These calculated values have been blurred a little, so none is exact

formula	space group	case	functional	remark	result
monoclinic HfO2	P21/c	Nb on Hf's site next to interstitial H	approximate HSE06 hybrid DFT	-	donor level (0/+1) below Ec 2.28 eV
zinc-blende SiGe	F-43m	P on Ge's site next to a vacancy of Ge, an ordered alloy	approximate HSE06 hybrid DFT	P_Ge–v_Ge(+1) can rearrange into a lower defect; P_Ge–v_Ge(0) can rearrange into a lower defect; P_Ge–v_Ge can rearrange into a lower defect	donor level (0/+1) below Ec 0.79 eV
monoclinic ZrO2	P2_1/c	germanium-for-zirconium substitution paired with a fluorine interstitial	approximate HSE06 hybrid DFT	Ge_Zr–F_i(+2) can rearrange into a lower defect; Ge_Zr–F_i can rearrange into a lower defect; the host may rearrange around Ge_Zr–F_i(+2)	transition level (0/+2) below Ec 4.82 eV
β-Ga2O3	-	iron-for-gallium substitution paired with a sulfur-for-oxygen substitution	approximate HSE06 hybrid DFT	-	transition level (0/+2) below Ec 2.94 eV
4H-SiC	P6_3mc	magnesium-for-silicon substitution paired with a vanadium-for-silicon substitution	approximate HSE06 hybrid DFT	at or just beyond a band edge in HSE06	triple acceptor level (-3/-2) below Ec 0.4 eV
diamond (C)	-	substitutional beryllium paired with a hydrogen interstitial	approximate HSE06 hybrid DFT	-	acceptor level (-1/0) below Ec 5.26 eV